{"formula": "CaGa2", "sg": "I41/amd, No. 141", "case": "paired Ga-on-Ca and Ca-on-Ga antisites, charge: 0", "xc": "ML-r2SCAN", "energy to exchange two nearby atoms [eV]": 3.08}
{"formula": "Ba2CaBi2", "sg": "Pnma, No. 62", "case": "paired Bi-on-Ca and Ca-on-Bi antisites, charge: 0", "xc": "ML-r2SCAN+rVV10", "energy to exchange two nearby atoms [eV]": 3.64}
{"formula": "Ba4Ti3O10", "sg": "I4/mmm", "case": "Ba and Ti on each other's sites, charge: 0", "xc": "ML-r2SCAN", "energy to exchange two nearby atoms [eV]": 6.14}
{"formula": "Ba3Al2Ga2", "sg": "Immm, No. 71", "case": "paired Al-on-Ga and Ga-on-Al antisites, charge: 0", "xc": "ML-r2SCAN", "energy to exchange two nearby atoms [eV]": 0.07}